ML estimates for known or invented materials:

[ML-r²SCAN+rVV10] Ag3HSe2O8 (space group P-1), (103) slab, from the bulk band edges: ionisation energy = 6.54 eV
[ML-r²SCAN+rVV10] Cd2Mg2SSe3 (space group C2), (101) slab, from the bulk band edges: ionisation energy = 6.38 eV
[ML-DFT-r2SCAN] SrNpO3 (space group Imma), (110) slab, from the bulk band edges: ionisation energy = 3.50 eV
[ML-r²SCAN+U] Sr2As3O8 (space group C2/m), (110) slab, from the bulk band edges: ionisation energy = 4.87 eV
[ML-DFT-HSE06] LuSiCl3 (space group P-31m), (10-10) surface, from the bulk band edges: ionisation energy = 5.30 eV
[ML-r²SCAN+rVV10] AuI (space group P42/ncm), (101) surface, from the bulk band edges: ionisation energy = 5.40 eV
[ML-DFT-HSE06] Ba3ZnO4 (space group I4/mcm), (411) surface, from the bulk band edges: ionisation energy = 3.53 eV
[ML-r²SCAN+rVV10] SrAsSe3 (space group P21/c), (011) surface, from the bulk band edges: ionisation energy = 5.48 eV
[ML-r²SCAN+U] magnesium chromite (space group Pnma), (210) slab, from the bulk band edges: ionisation energy = 6.06 eV
[ML-DFT-HSE06] SrAl2O(BO3)2 (space group P21/m), (10-3) slab, from the bulk band edges: ionisation energy = 8.12 eV
[ML-r²SCAN+rVV10] BaAg2Te2 (space group Pnma), (111) slab, from the bulk band edges: ionisation energy = 4.34 eV
[ML-DFT-r2SCAN] RaHfF6 (space group R-3m), (11-23) slab, from the bulk band edges: ionisation energy = 9.47 eV
[ML-DFT-HSE06] K2Mg2SbAs (space group P4mm), (110) slab, from the bulk band edges: ionisation energy = 3.27 eV
[ML-DFT-r2SCAN] Sr4P6ON12 (space group I-43m), (100) slab, from the bulk band edges: ionisation energy = 5.11 eV
[ML-DFT-HSE06] barite (barium sulfate), (100) slab, from the bulk band edges: ionisation energy = 6.56 eV
[ML-DFT-r2SCAN] CdMnV2O7 (space group C2), (100) slab, from the bulk band edges: ionisation energy = 6.30 eV